crystal  symmetry  functional  worst-axis ρ0λ [×10⁻¹⁶ Ω m²]
Cu2GeS4  Imma  ML-r²SCAN  45